Estimated by a model fitted to DFT

film of cubic FeNi₃(111) on rhombohedral YOF(0001)
functional: ML-estimated r2SCAN+rVV10
remark: this method failed a lab check: work of separation
work of separation per unit area: 0.58 J m-2